# Surrogate-model predictions for possibly hypothetical materials (not first-principles results)

crystalline ReMg on an amorphous Al2O3 substrate, with 2 O/nm² at the interface / ML-r2SCAN meta-GGA (remark: a learned potential made the glass) / unrelaxed work of adhesion: 3.09 J/m^2
ScCo on amorphous HfO2 / ML-r2SCAN meta-GGA (remark: a learned potential made the glass) / unrelaxed work of adhesion: 3.65 J/m^2
Zr3Pt on an amorphous Al2O3 substrate, with 2 O/nm² at the interface / ML-r2SCAN meta-GGA (remark: a learned potential made the glass) / unrelaxed work of adhesion: 3.30 J/m^2
TaRh on amorphous SiO2 / ML-r2SCAN meta-GGA (remark: a learned potential made the glass) / unrelaxed work of adhesion: 1.45 J/m^2